- rhombohedral bismuth (0001)/tetragonal AgLaOS (102) stack: ML-r2SCAN+rVV10 (remark: this method failed a lab check) work of separation 0.53 J/m²
- cubic strontium titanate (100)/tetragonal germanium dioxide (100) stack: ML-r2SCAN+rVV10 (remark: this method failed a lab check) work of separation 1.01 J/m²
- cubic lithium sulfide (111)/orthorhombic thallium fluoride (100) stack: ML-r2SCAN+rVV10 (remark: this method failed a lab check) work of separation 0.32 J/m²
- R-3c GaF3(01-12) on Pnma Sb2Se3(101), fit 4: ML-r2SCAN+rVV10 (remark: this method failed a lab check) work of separation 0.38 J/m²
- orthorhombic dicobalt silicide (100)/cubic indium phosphide (100) stack: ML-r2SCAN+rVV10 (remark: this method failed a lab check) work of separation 3.50 J/m²
- cubic HoRh (110)/cubic strontium titanate (110) stack: ML-r2SCAN+rVV10 (remark: this method failed a lab check) work of separation 2.13 J/m²
- tetragonal tin (100)/cubic zirconia (111) stack: ML-r2SCAN+rVV10 (remark: this method failed a lab check) work of separation 0.45 J/m²
- P63/mmc TlInS2(10-10) on R-3c Ga2O3(10-11): ML-r2SCAN+rVV10 (remark: this method failed a lab check) work of separation 0.70 J/m²
- tetragonal CuAu (101)/cubic LiGa (111) stack: ML-r2SCAN+rVV10 (remark: this method failed a lab check) work of separation 1.68 J/m²
- tetragonal PZT 50/50 (100) [perovskite (110)]/cubic lead titanate (100) stack: ML-r2SCAN+rVV10 (remark: this method failed a lab check) work of separation 2.19 J/m²
- tetragonal XeIF7 (112)/rhombohedral sodium azide (01-12) stack: ML-r2SCAN+rVV10 (remark: this method failed a lab check) work of separation 0.24 J/m²
- P6/mmm YGa2(11-20) on P63/mmc Mo2GaC(10-10): ML-r2SCAN+rVV10 (remark: this method failed a lab check) work of separation 2.06 J/m²
- hexagonal dysprosium (0001)/monoclinic bismuth vanadate (110) stack: ML-r2SCAN+rVV10 (remark: this method failed a lab check) work of separation 3.94 J/m²
- tetragonal indium (110)/rhombohedral germanium telluride (11-20) stack: ML-r2SCAN+rVV10 (remark: this method failed a lab check) work of separation 0.70 J/m²
- orthorhombic strontium metavanadate (100)/cubic strontium fluoride (110) stack: ML-r2SCAN+rVV10 (remark: this method failed a lab check) work of separation 0.20 J/m²
- tetragonal niobium arsenide (103)/orthorhombic AlInN2 (110) [wurtzite (10-10)] stack, coincidence cell 2: ML-r2SCAN+rVV10 (remark: this method failed a lab check) work of separation 1.64 J/m²